None of the values below was calculated or measured; each is a machine-learned estimate of what the named method would yield. Some random noise has been added.

ML-estimated HSE06 | SiGe, ordered as zinc blende (the real alloy is random) containing a single As atom replacing Ge and an extra N atom between lattice sites as nearest neighbours (remark: all defects neutral) | defect-defect binding energy | 0.9 eV
Going by ML-estimated HSE06, the neutral-pair binding energy (positive when the pair is more stable than its separate neutral parts) for the first-neighbour pair formed by S at a site normally held by N and the Y-on-B substitution in BN (P63/mmc) should be about 2.9 eV.
Within the ML-estimated r2SCAN approximation, the interfacial dopant segregation energy for the Pd interstitial at the interface of Si(111) with an overlayer of VCoSi (remark: an idealized interface) takes the value -1.8 eV.
The ML-estimated r2SCAN prediction for the bulk-to-interface transfer energy (dopant energy at the best interface site minus that in the semiconductor) of Te on the Ge sublattice located at the Ge(001)/amorphous La2O3 boundary (remark: an idealized interface; a learned potential made the glass) is -1.6 eV.
With exchange and correlation described by ML-estimated r2SCAN, the segregation energy (dopant energy at the best interface site minus that inside the semiconductor) for the N_i defect at the interface between CaGe2 and Si(111) (remark: an idealized interface) is -2.4 eV.
Entry for the NiAl(110)/rutile-type MgF2(110) boundary decorated with 12.6 atoms/nm² of C (remark: not checked against measurements): ML-estimated r2SCAN impurity-modified work of separation = about 0.8 J/m2.
For a system consisting of Se substituting for Si sitting between the LaGe film and the Si(111) surface (remark: an idealized interface), the ML-estimated r2SCAN bulk-to-interface segregation energy is -2.9 eV.
The ML-estimated HSE06 prediction for the neutral binding energy (referenced to the two isolated neutral defects, positive if pairing is favoured) of a single vanadium interstitial paired with substitutional F on the Si site at nearest-neighbour distance in SiGe, ordered as zinc blende (the real alloy is random) is 1.99 eV.
In this work, the neutral complex binding energy for the Cu adatom in the first coordination shell of Sb on the Se sublattice in monolayer WSe2 at the ML-estimated HSE06 level is 1.72 eV.
In the case of a single H interstitial in the first coordination shell of Ru at an interstitial site in In2O3 (Ia-3), the binding energy (drop in energy from two distant neutral defects to one neutral pair) from ML-estimated HSE06 is about 0.11 eV.
Turning to the first-neighbour pair formed by an extra Au atom between lattice sites and one Hf atom in an interstitial position in Y2O3, the ML-estimated HSE06 defect-pair binding energy (all species neutral, positive for attraction) amounts to 3.5 eV.
The entry for SiGe (F-43m) with Fe at a site normally held by Si sitting right next to the Ga-on-Ge substitution (remark: all defects neutral) records the ML-estimated HSE06 defect-defect binding energy as 0.1 eV.
With the ML-estimated r2SCAN functional, the interfacial work of separation (both surfaces relaxed, impurity retained by the one that binds it more strongly) for NiAl(110) on C49-type HfSi2(101) with 0.12 ML of B where the two meet (remark: not checked against measurements) works out to 2.31 J/m2.
When interstitial F at an interface site in the Cr/SiGe(110) stack (remark: an idealized interface) is treated with ML-estimated r2SCAN, the segregation energy (energy change on moving the dopant from inside the semiconductor to its most stable interface site) is about -1.28 eV.
With exchange and correlation described by ML-estimated HSE06, the pair stabilization energy (energy saved by combining two neutral defects into a neutral complex) for the nearest-neighbour pair of a single C interstitial and substitutional Fe on the Ge site in SiGe is 2.0 eV.
Note on the Ti(0001)/NbO(110) (niobium monoxide structure) interface after the addition of B at an areal density of 7.3 nm^-2 (remark: this method has passed no lab check, and failed one on pairs that react): work of separation (relaxed separated slabs minus the joined interface, per unit area, with the impurity on its preferred side) with ML-estimated r2SCAN+rVV10 is 4.08 J/m².
